Estimated by a model fitted to DFT

Q: What does ML-predicted r2SCAN give for the +3 state of Sc_i in diamond?
A: The migration enthalpy is 2.25 eV.

Task: estimate the ML-estimated HSE06 result for As on the Si site next to Nb replacing a Ge atom in SiGe, ordered as zinc blende (the real alloy is random) (remark: shallow levels aren't counted).
Answer: (+1/0) level measured from the valence band maximum 0.61 eV

Q: What does ML-r2SCAN give for C atom at an interstitial site [-2] in Si3N4 (β-phase)?
A: The migration barrier is 1.01 eV.

Task: estimate the ML-predicted r2SCAN result for the +1 state of interstitially diffusing Cr in HfO2 (polar orthorhombic).
Answer: hopping barrier for long-range diffusion 2.63 eV

Task: estimate the surrogate r2SCAN result for calcium hopping via vacancies in CdTe (F-43m) (zinc-blende, on Cd's site, paired with a vacancy of Cd, charge -2).
Answer: diffusion barrier 1.32 eV

Q: What does ML-estimated HSE06 give for C occupying one P site and one Sr atom in place of a host In atom side by side in zinc-blende InP?
A: The complex binding energy for total charge 0 is 0.77 eV.

Q: What does ML-HSE06 give for a single O atom replacing C in the first coordination shell of the Cl-on-C substitution in 4H-SiC (P63mc) (remark: shallow levels aren't counted)?
A: The transition level above valence band (+1/0) is 2.56 eV.

Task: estimate the ML-estimated HSE06 result for F on O's site next to Hf on Ti's site in rutile TiO2.
Answer: binding energy (positive if they attract) (F_O(+1) + Hf_Ti(0) → F_O–Hf_Ti(+1)) -0.1 eV